Estimates for ideal, clean interfaces

estimated r2SCAN+rVV10 run on Cu6Sn5(001) with a LaZn(110) overlayer finished: work of separation W_sep = 2.35 J/m2
estimated r2SCAN+rVV10 run on NbAu2(10-11) with a bcc W(100) overlayer finished: work of separation W_sep = 4.21 J/m2